Neural-network predictions

Sr3Ni2In3 [C2/m]
functional: ML-r2SCAN meta-GGA
permittivity at 633 nm (ε1): -5.7

BiPd<sub>2</sub>Sr<sub>8</sub> [C2/m]
functional: ML-r2SCAN meta-GGA
permittivity at 633 nm (ε1): -3.8

CuInTiTe3 [P21/m]
functional: ML-r2SCAN+rVV10
permittivity at 633 nm (ε1): 10.1

PtMo<sub>4</sub>Zr<sub>5</sub> [P4/mmm]
functional: ML-r2SCAN meta-GGA
permittivity at 633 nm (ε1): -5.2

Au<sub>3</sub>Rb<sub>9</sub>O<sub>2</sub> [P-3m1]
functional: ML-r2SCAN meta-GGA
permittivity at 633 nm (ε1): 1.7

PtScCa<sub>2</sub> [P2<sub>1</sub>/m]
functional: ML-r2SCAN meta-GGA
permittivity at 633 nm (ε1): -6.6

Ga<sub>2</sub>CuPd<sub>4</sub>Y [R-3m]
functional: ML-r2SCAN meta-GGA
permittivity at 633 nm (ε1): -7.3

TiGa<sub>2</sub>Sr [Pnma]
functional: ML-r2SCAN meta-GGA
permittivity at 633 nm (ε1): 3.6

Ni<sub>3</sub>Y<sub>4</sub>Ge [Pm]
functional: ML-r2SCAN meta-GGA
permittivity at 633 nm (ε1): -3.5

LiY<sub>3</sub>Te<sub>2</sub> [C2/m]
functional: ML-r2SCAN+rVV10
permittivity at 633 nm (ε1): 0.9

ordered DyZn<sub>0.5</sub>Cd<sub>2.5</sub> [I4/mmm]
functional: ML-r2SCAN meta-GGA
permittivity at 633 nm (ε1): -8.1

GaSc<sub>6</sub>As<sub>2</sub>Te<sub>3</sub> [C2/m]
functional: ML-r2SCAN meta-GGA
permittivity at 633 nm (ε1): 5.2

IrMn<sub>3</sub> [P-62m]
functional: ML-r2SCAN meta-GGA
permittivity at 633 nm (ε1): 4.4

tetragonal Sr2Y2MnCr2Cu3 [#123]
functional: ML-r2SCAN meta-GGA
permittivity at 633 nm (ε1): -2.2

SrZn<sub>6</sub>Ag<sub>4</sub>As<sub>3</sub>Rh [Cmc2<sub>1</sub>]
functional: ML-r2SCAN meta-GGA
permittivity at 633 nm (ε1): 7.2

CuRhPtNb [F-43m]
functional: ML-r2SCAN meta-GGA
permittivity at 633 nm (ε1): 12.0

Ir<sub>4</sub>ZnNb<sub>3</sub> [Pmmm]
functional: ML-r2SCAN meta-GGA
permittivity at 633 nm (ε1): 9.7

In8NiTi2 [C2/m]
functional: ML-r2SCAN meta-GGA
permittivity at 633 nm (ε1): -6.4

Pb<sub>3</sub>InRh<sub>2</sub> [Fmm2]
functional: ML-r2SCAN meta-GGA
permittivity at 633 nm (ε1): -1.9

SnIr<sub>2</sub>Ba<sub>2</sub> [Ibam]
functional: ML-r2SCAN meta-GGA
permittivity at 633 nm (ε1): 4.1

Ni<sub>7</sub>SiCa<sub>2</sub> [P3m1]
functional: ML-r2SCAN meta-GGA
permittivity at 633 nm (ε1): -6.4

B2 IrTm
functional: ML-r2SCAN meta-GGA
permittivity at 633 nm (ε1): -10.7

AlSr<sub>5</sub> [I4/mcm]
functional: ML-r2SCAN meta-GGA
permittivity at 633 nm (ε1): -7.1

ordered Y<sub>3</sub>PTe<sub>0.5</sub>Se<sub>1.5</sub> [C2/m]
functional: ML-r2SCAN meta-GGA
permittivity at 633 nm (ε1): -0.3

Pt<sub>2</sub>IrRh<sub>2</sub> [Immm]
functional: ML-r2SCAN meta-GGA
permittivity at 633 nm (ε1): -32.4

ZnCuNb [P-62m]
functional: ML-r2SCAN meta-GGA
permittivity at 633 nm (ε1): -1.3

NiMg<sub>11</sub>Sr [C2/m]
functional: ML-r2SCAN meta-GGA
permittivity at 633 nm (ε1): -19.6

Ir<sub>5</sub>Al<sub>3</sub>Mn<sub>6</sub>Ti<sub>4</sub>Mg<sub>2</sub> [Pmc2<sub>1</sub>]
functional: ML-r2SCAN meta-GGA
permittivity at 633 nm (ε1): 6.5

Mn<sub>6</sub>Be<sub>2</sub>As<sub>5</sub> [I4/mmm]
functional: ML-r2SCAN meta-GGA
permittivity at 633 nm (ε1): 8.0

MgCu<sub>6</sub>PtSr<sub>2</sub> [C2/m]
functional: ML-r2SCAN meta-GGA
permittivity at 633 nm (ε1): -7.2

Rh<sub>2</sub>Pd<sub>2</sub>NiV [Imm2]
functional: ML-r2SCAN meta-GGA
permittivity at 633 nm (ε1): -18.8

MgY<sub>2</sub>Ca [P4/mmm]
functional: ML-r2SCAN meta-GGA
permittivity at 633 nm (ε1): -6.4